crystal  symmetry  case  functional  result
Hf2GeSb  P63/mmc  (0001) surface  an ML model of the study of adsorption in HSE06 (starting from r²SCAN+rVV10's structures)  adsorption energy of COOH by HSE06 -2.7 eV
trigonal YScIrO₆(101̄2) surface  No. 163  -  ML-DFT-r2SCAN  adsorption energy of HCOO by r2SCAN -1.3 eV
AlIn7As3PN4  P21/c  (010) surface  ML-RPBE  adsorption energy of H by RPBE -0.4 eV
rhombohedral GdZr₆Cd₄(011̄5) surface  No. 146  -  ML-RPBE  adsorption energy of H by RPBE -0.9 eV
orthorhombic Co₃As₂B₂(111) surface  No. 65  -  an ML model of the study of adsorption in HSE06+D4 (starting from r²SCAN's structures)  adsorption energy of H by HSE06+D4 -0.4 eV
triclinic Cs₄La₇Pa₅Sn₁₀Si₁₄(001) surface  No. 1  -  ML-RPBE  adsorption energy of H by RPBE 0.0 eV
Sr6Bi2NS  Fm-3m  (100) surface  ML-DFT-r2SCAN  adsorption energy of OH by r2SCAN -2.5 eV
Sr2Au3Si  Pmm2  (001) surface  an ML model of the study of adsorption in HSE06 (starting from r²SCAN+rVV10's structures)  adsorption energy of H by HSE06 -0.3 eV
orthorhombic Pd₃Mg(001) surface  No. 59  -  an ML model of the study of adsorption in HSE06 (starting from r²SCAN's structures)  adsorption energy of O by HSE06 1.2 eV
cubic Ti₄SiO₃(100) surface  No. 221  -  ML-RPBE  adsorption energy of CO by RPBE -1.3 eV
trigonal Cr₅Ga(112̄1) surface  No. 143  -  ML-RPBE  adsorption energy of CO by RPBE -2.0 eV
orthorhombic MgPdB(130) surface  No. 63  -  ML-RPBE  adsorption energy of S by RPBE -1.7 eV
monoclinic Sc₃AsSe₆(001) surface  No. 5  -  ML-DFT-r2SCAN  adsorption energy of H by r2SCAN 0.6 eV
Hf4Zn3N8  C2/m  (20-1) surface  ML-RPBE  adsorption energy of CO by RPBE -1.0 eV
orthorhombic ZrNb₂Si(111) surface  No. 63  -  ML-RPBE  adsorption energy of CO by RPBE -2.5 eV
cubic MoTiCo₂(100) surface  No. 225  -  ML-DFT-r2SCAN  adsorption energy of N by r2SCAN -2.5 eV